Au4 Ge8 Ir5 Pd5 (I4cm); ML-DFT (r2SCAN); shear modulus: 51 GPa
Os3 Pd2 Te20 Th15 (I-4m2); ML-r²SCAN+rVV10; shear modulus: 31 GPa
Be1 Ge4 N8 Si1 Zn1 (Pc); ML-DFT (r2SCAN); shear modulus: 123 GPa
Cs3 Pt1 Rb1 S1 (Pmn2_1); ML-r²SCAN+rVV10; shear modulus: 6 GPa
Zr10Ni4Pd6In6Sb3Te (P1); ML-DFT (r2SCAN); shear modulus: 57 GPa
Cu2 Mg1 Pd1 Sc4 (R-3m); ML-DFT (r2SCAN); shear modulus: 33 GPa
Co2 Ga1 Zn5 (P4/mmm); ML-DFT (r2SCAN); shear modulus: 58 GPa
La3 Zn2 (I4/mmm); ML-DFT (r2SCAN); shear modulus: 23 GPa
O12 P1 Rb8 V3 (Cmce); ML-r²SCAN+U; shear modulus: 15 GPa
Hg1 Se5 Sr1 Zn3 (P2_13); ML-r²SCAN+rVV10; shear modulus: 21 GPa
Al1 K1 Mo2 O8 (P-3m1); ML-DFT (r2SCAN); shear modulus: 30 GPa
La2 Ni1 S2 Sr1 (C222); ML-DFT (r2SCAN); shear modulus: 29 GPa
Zr4Cu3As8Ru3 (P4/mmm); ML-DFT (r2SCAN); shear modulus: 58 GPa
Hf1 N2 Ru1 (Cmcm); ML-DFT (r2SCAN); shear modulus: 128 GPa
Al18 Ga3 Ni2 S3 Zr1 (Im-3m); ML-DFT (r2SCAN); shear modulus: 49 GPa
Cr1 Nb6 Pd1 (P-1); ML-r²SCAN+rVV10; shear modulus: 57 GPa